Estimates, from a fitted model

For each compound: ML-estimated dielectric constant; ML-estimated melting point [K]; ML-estimated total thermal conductivity [W/(cm K)]; ML-estimated modulus of compression [gigapascals]; ML-estimated forbidden gap [eV]
Ba2Zn3F10 (C2/m) = 10.4 1100 0.0190 67 7.25
KAlS2 = 7.8 1300 0.0234 26.9 4.48
cobalt titanium fluoride CoTiF6 = 7.7 940 0.0225 14.6 3.13
Bi3Ca4O12SSm = 19.6 1400 0.0117 66 3.27
Ba1.92Nd0.04Ce0.008La0.032CdGe2O7 = 9.9 1700 0.0180 84 4.30
Ce3SbO3 = 22.7 2100 0.0171 83 0.99
potassium lithium molybdenum oxide KLiMoO4 = 5.9 1000 0.0195 27.0 4.43
Li3Ga0.0177B0.0413SbO4.089 = 10.7 1500 0.0361 90 4.62
RhCl1.17Br1.83 = 6.0 650 0.0197 24.1 1.56
MnHfO4 (Imma) = 20.3 2000 0.0417 208 1.77
sodium potassium tungsten oxide NaKW3O10 = 18.7 1200 0.0234 66 3.57
Ba1.88Zn0.12YbNbCe0.018O6.04 = 33.5 2400 0.0278 139 3.81
orthorhombic silver zinc oxide Ag2ZnO2 (No. 36) = 11.4 1100 0.0149 92 1.74
GeO6SmTa = 23.9 1900 0.0294 157 4.27
Na3AlB2O6 (P-1) = 7.4 1400 0.0212 63 5.24
hexagonal scandium iron selenide ScFeSe3 (No. 194) = 17.5 1300 0.0213 49.0 0.60